Machine-learning estimates for real and hypothetical materials (not calculations):

* Ca<sub>2</sub>GeP<sub>2</sub>Se<sub>8</sub> in R-3, rhombohedral: ML-r2SCAN+rVV10 (remark: without LO-TO splitting) highest-frequency Γ mode without LO–TO splitting 443 cm^-1
* R-3 Te4O9(0001) on Pm-3m RbHgF3(110): ML-r2SCAN+rVV10 with HSE06 band edges valence band offset of Te<sub>4</sub>O<sub>9</sub> with respect to RbHgF<sub>3</sub> -0.47 eV
* K solute in Ta at 650 K: ML-r²SCAN free energy of solute segregation to grain boundaries -1.76 eV
* interface of silver niobate with Ba<sub>0.5</sub>Sr<sub>0.5</sub>TiO<sub>3</sub>, strained to SrSnO<sub>3</sub> (001): an ML model of a dielectric-dependent hybrid with spin–orbit coupling (remark: this method failed a lab check) conduction band offset of Ba<sub>0.5</sub>Sr<sub>0.5</sub>TiO<sub>3</sub> with respect to AgNbO<sub>3</sub> 0.48 eV
* Ba3Sr2I10 in C2: ML-r²SCAN formation energy per atom -2.04 eV/atom
* Cu<sub>3</sub>LuSi<sub>6</sub> in P-1, triclinic: ML-r²SCAN formation energy per atom -0.17 eV/atom
* Li4Mn5O10 in P-1: ML-r2SCAN+U estimated energy gap 1.37 eV
* Ra<sub>2</sub>Ge<sub>2</sub>B<sub>3</sub>SbP<sub>6</sub> in Cmc2<sub>1</sub>, orthorhombic, Li dopant on a Ra site: ML-r2SCAN with HSE06 band edges (remark: further charges may be stable) ε(0/-1) − E<sub>v</sub> 0.07 eV
* interface of β-(In<sub>0.125</sub>Ga<sub>0.875</sub>)<sub>2</sub>O<sub>3</sub> with β-(Al<sub>0.625</sub>Ga<sub>0.375</sub>)<sub>2</sub>O<sub>3</sub>, strained to β-Al<sub>2</sub>O<sub>3</sub> (001): an ML model of a dielectric-dependent hybrid with spin–orbit coupling (remark: this method failed a lab check) valence band offset of β-In<sub>0.25</sub>Ga<sub>1.75</sub>O<sub>3</sub> with respect to β-Al<sub>1.25</sub>Ga<sub>0.75</sub>O<sub>3</sub> 0.31 eV
* Pd<sub>3</sub>Ag<sub>2</sub> in Ibam, orthorhombic: ML-r²SCAN formation energy per atom -0.03 eV/atom
* amorphous SiO<sub>2</sub>/HfO<sub>2</sub> interface modified by an oxide layer of 75 at.% Tl and 25 at.% Lu on a cation basis: ML-r²SCAN (remark: a learned potential made the glass; this method failed a lab check; the HfO2 is largely crystalline) V<sub>t</sub> shift -0.972 V
* Rb<sub>3</sub>Ta<sub>3</sub>W<sub>13</sub>S<sub>32</sub> in P-6, hexagonal: ML-r²SCAN low-frequency dielectric constant 9.3